# Learned estimates of DFT results for materials that may not exist (not first-principles results)

- Pt(100)/1L-GeSe contact: ML-r2SCAN+rVV10 unrelaxed work of separation W_sep 3.01 J m⁻²
- In(001)/1L-InSe contact: ML-r2SCAN+rVV10 unrelaxed work of separation W_sep 0.32 J m⁻²
- monolayer MoTe2 on Pb(111): ML-r2SCAN+rVV10 unrelaxed work of separation W_sep 0.43 J m⁻²
- Ti3C2Cl2/1L-MoSe2 contact: ML-r2SCAN+rVV10 unrelaxed work of separation W_sep 0.28 J m⁻²
- Cd(10-10)/1L-BiOI contact: ML-r2SCAN+rVV10 unrelaxed work of separation W_sep 0.30 J m⁻²
- monolayer MoSSe (S side down) on HfSiS: ML-r2SCAN+rVV10 unrelaxed work of separation W_sep 0.30 J m⁻²
- Ga(010)/1L-Bi2Se3 contact: ML-r2SCAN+rVV10 unrelaxed work of separation W_sep 1.00 J m⁻²
- Ru(10-10)/1L-InSe contact: ML-r2SCAN+rVV10 unrelaxed work of separation W_sep 3.72 J m⁻²
- Pb(100)/1L-GeS contact: ML-r2SCAN+rVV10 unrelaxed work of separation W_sep 0.42 J m⁻²
- monolayer MoSi2N4 on Ru(11-20): ML-r2SCAN+rVV10 unrelaxed work of separation W_sep 0.86 J m⁻²
- Nb2CS2/1L-WSe2 contact: ML-r2SCAN+rVV10 unrelaxed work of separation W_sep 0.36 J m⁻²
- Ag(100)/1L-MoSi2N4 contact: ML-r2SCAN+rVV10 unrelaxed work of separation W_sep 0.43 J m⁻²